Estimates for ideal, clean interfaces

When the PrCd(110) [Pm3̄m]/WO₃(001) [P4/nmm] interface is calculated with ML-r2SCAN+rVV10 (remark: this method failed a lab check: work of separation), the work of interfacial separation is 2.46 J/m2.